Estimates for ideal, clean interfaces

Compound & Theory & Remark & Interface separation energy [J/m^2] \\
\hline
Pnma Ir2Si(001) on I4/mcm Co2B(101) & ML-estimated r2SCAN+rVV10 & - & 4.05 \\
Fd-3m LiGa(110)/Pmn21 tungsten ditelluride (001) & ML-estimated r2SCAN+rVV10 & - & 0.56 \\
I4/mmm lithium cyanamide (101)/P21/c lanthanum oxyorthosilicate (10-1) & ML-estimated r2SCAN+rVV10 & - & 0.93 \\
R-3m bismuth(0001)/Pm-3m NbRh3(100) & ML-estimated r2SCAN+rVV10 & - & 2.43 \\
P6222 niobium digermanide (0001)/F-43m LiAlSi(110) & ML-estimated r2SCAN+rVV10 & this method failed a lab check: work of separation & 1.89 \\
Pm-3n niobium-tin(111)/Fm-3m niobium nitride (100) & ML-estimated r2SCAN+rVV10 & - & 2.73 \\
P63/mmc ruthenium(0001)/P-3c1 Mg4Nb2O9(0001) & ML-estimated r2SCAN+rVV10 & this method failed a lab check: work of separation & 0.78 \\
P-421c tetrapalladium sulfide (100)/P3112 V6C5(0001) & ML-estimated r2SCAN+rVV10 & - & 4.52 \\
Pnma lanthanum indate (100)/Pnma sodium pentasulfide (110) & ML-estimated r2SCAN+rVV10 & - & 0.69 \\
P6/mmm LaZn5(0001)/Pm-3m PrHg(110) & ML-estimated r2SCAN+rVV10 & - & 2.16 \\
Cmcm CaTi2O4(001) on Pnnm PtGe2(010) & ML-estimated r2SCAN+rVV10 & - & 1.93 \\
Fm-3m platinum(100)/P41212 MgAs4(101) & ML-estimated r2SCAN+rVV10 & this method failed a lab check: work of separation & 2.74 \\